Machine-learning estimates, not calculations

We ran ML-estimated HSE06 on the Hf_Ga-Li_Ga complex in hexagonal GaN (remark: shallow levels aren't counted) and found that its 0/-1 level, VBM-referenced is 0.73 eV.
When one P atom in place of a host Si atom adjacent to a vacancy on the C sublattice in 4H-SiC is calculated with estimated HSE06 (remark: shallow levels aren't counted), the 0/-1 level relative to the VBM is 2.29 eV.